| Crystal | Symmetry | Case | Method | S adsorption energy (BEEF-vdW) [eV] |
|---|---|---|---|---|
| rhombohedral AgZn₆Ga intermetallic | R3̄ | (112̄0) face | ML-BEEF-vdW, on RPBE's structures | -0.92 |